ML-r²SCAN+rVV10 with HSE06 band edges gives Mo(110) on a BaF₂(110) substrate a Schottky barrier to the conduction band of 2.8 eV.

ML-r²SCAN+rVV10 with HSE06 band edges gives Pd(001) on an anatase-type TiO₂(001) substrate a Schottky barrier to the conduction band of 0.6 eV.

ML-r²SCAN+rVV10 with HSE06 band edges gives Pd(001) on a 4H-type SiC(10−10) substrate a Schottky barrier to the conduction band of 2.0 eV.

ML-r²SCAN+rVV10 with HSE06 band edges predicts that Fe(110) on HfO2(110) (polar orthorhombic hafnia structure) has a Schottky barrier to the conduction band of 2.4 eV.